Estimated by a model fitted to DFT

α-alumina (No. 167), Mo–Re defect pair (Mo$_{\mathrm{Al}}$–Re$_{\mathrm{Al}}$); estimated DFT-HSE06; E$_{bind}$ for Fermi energy at the valence band edge (> 0 is attractive): -3.98 eV
beta-Ga2O3 (C2/m), F on O's site next to interstitial F; estimated DFT-HSE06; E$_{bind}$ for Fermi energy at mid-gap (> 0 is attractive): 1.17 eV
wurtzite GaN (P63mc), interstitial Li next to interstitial N; surrogate DFT-HSE06; E$_{bind}$ for Li$_{\mathrm{i}}^{+1}$ + N$_{\mathrm{i}}^{+1}$ → (Li$_{\mathrm{i}}$-N$_{\mathrm{i}}$)$^{+2}$ (> 0 is attractive): -0.36 eV
c-silicon, Mn–Si defect pair (Mn$_{\mathrm{i}}$–Si$_{\mathrm{i}}$); ML-predicted DFT-HSE06; E$_{bind}$ for Mn$_{\mathrm{i}}^{0}$ + Si$_{\mathrm{i}}^{0}$ → (Mn$_{\mathrm{i}}$-Si$_{\mathrm{i}}$)$^{0}$ (> 0 is attractive): 2.36 eV
monoclinic HfO2 (P21/c), Ta on Hf's site next to interstitial Cu; ML-DFT-HSE06; E$_{bind}$ for Ta$_{\mathrm{Hf}}^{+1}$ + Cu$_{\mathrm{i}}^{+1}$ → (Ta$_{\mathrm{Hf}}$-Cu$_{\mathrm{i}}$)$^{+2}$ (> 0 is attractive): -0.05 eV
boron nitride (No. 216), In–Na defect pair (In$_{\mathrm{B}}$–Na$_{\mathrm{i}}$); ML-predicted DFT-HSE06; E$_{bind}$ for In$_{\mathrm{B}}^{0}$ + Na$_{\mathrm{i}}^{0}$ + e⁻ → (In$_{\mathrm{B}}$-Na$_{\mathrm{i}}$)$^{-1}$ (> 0 is attractive): 0.91 eV
rutile titanium dioxide (No. 136), Sc–Ta defect pair (Sc$_{\mathrm{Ti}}$–Ta$_{\mathrm{Ti}}$); estimated DFT-HSE06; E$_{bind}$ for neutral defects (> 0 is attractive): 2.92 eV
cubic Y2O3 (Ia-3), K on Y's site next to N on O's site; surrogate DFT-HSE06; E$_{bind}$ for Fermi energy at the conduction band edge (> 0 is attractive): -0.85 eV
3C-silicon carbide (No. 216), B–O defect pair (B$_{\mathrm{Si}}$–O$_{\mathrm{i}}$); ML-estimated DFT-HSE06; E$_{bind}$ for neutral defects (> 0 is attractive): 1.52 eV
germanium-I, O–O defect pair (O$_{\mathrm{Ge}}$–O$_{\mathrm{Ge}}$); estimated DFT-HSE06; E$_{bind}$ for Fermi energy at mid-gap (> 0 is attractive): 2.57 eV
molybdenite (molybdenum disulfide) (No. 194), Ba–Mo defect pair (Ba$_{\mathrm{Mo}}$–Mo$_{\mathrm{S}}$); ML-predicted DFT-HSE06; E$_{bind}$ for Ba$_{\mathrm{Mo}}^{0}$ + Mo$_{\mathrm{S}}^{+1}$ → (Ba$_{\mathrm{Mo}}$-Mo$_{\mathrm{S}}$)$^{+1}$ (> 0 is attractive): 1.05 eV
zinc-blende cadmium telluride (No. 216), Li–Mo defect pair (Li$_{\mathrm{Cd}}$–Mo$_{\mathrm{Cd}}$); estimated DFT-HSE06; E$_{bind}$ for Li$_{\mathrm{Cd}}^{-1}$ + Mo$_{\mathrm{Cd}}^{0}$ → (Li$_{\mathrm{Cd}}$-Mo$_{\mathrm{Cd}}$)$^{-1}$ (> 0 is attractive): 0.02 eV
baddeleyite (zirconia), Ga–Sc defect pair (Ga$_{\mathrm{O}}$–Sc$_{\mathrm{Zr}}$); surrogate DFT-HSE06; E$_{bind}$ for Ga$_{\mathrm{O}}^{-1}$ + Sc$_{\mathrm{Zr}}^{-1}$ → (Ga$_{\mathrm{O}}$-Sc$_{\mathrm{Zr}}$)$^{-2}$ (> 0 is attractive): 0.05 eV
ZB gallium arsenide, Cu–Na defect pair (Cu$_{\mathrm{Ga}}$–Na$_{\mathrm{Ga}}$); estimated DFT-HSE06; E$_{bind}$ for Cu$_{\mathrm{Ga}}^{-2}$ + Na$_{\mathrm{Ga}}^{-2}$ → (Cu$_{\mathrm{Ga}}$-Na$_{\mathrm{Ga}}$)$^{-4}$ (> 0 is attractive): -1.1 eV
c-indium oxide, Be–F defect pair (Be$_{\mathrm{In}}$–F$_{\mathrm{O}}$); estimated DFT-HSE06; E$_{bind}$ for neutral defects (> 0 is attractive): 2.36 eV
rutile tin dioxide, F–Mg defect pair (F$_{\mathrm{O}}$–Mg$_{\mathrm{Sn}}$); estimated DFT-HSE06; E$_{bind}$ for F$_{\mathrm{O}}^{+1}$ + Mg$_{\mathrm{Sn}}^{0}$ → (F$_{\mathrm{O}}$-Mg$_{\mathrm{Sn}}$)$^{+1}$ (> 0 is attractive): 0.86 eV